A fitted model's guesses for materials that may not exist (not first-principles results):

Pt4SiB in P2/m
functional: ML-r2SCAN meta-GGA
minimum plasma frequency: 4.45 eV

Y₆VBi₂ in P-62m, no. 189
functional: ML-r2SCAN+rVV10
minimum plasma frequency: 1.30 eV

Ga₂CoMo₂Pd in Pm, no. 6
functional: ML-r2SCAN meta-GGA
minimum plasma frequency: 1.78 eV

La₂CoCu₃As₄ in P-4m2, no. 115
functional: ML-r2SCAN meta-GGA
minimum plasma frequency: 1.61 eV

HgMo6S8 in R-3
functional: ML-r2SCAN meta-GGA
minimum plasma frequency: 1.46 eV

SrAu₂InSn in P2₁/m, no. 11
functional: ML-r2SCAN meta-GGA
minimum plasma frequency: 3.97 eV

CaRhSn in Pnma, no. 62
functional: ML-r2SCAN meta-GGA
minimum plasma frequency: 3.06 eV

Au₃LaAl₈ in R3m, no. 160
functional: ML-r2SCAN meta-GGA
minimum plasma frequency: 2.96 eV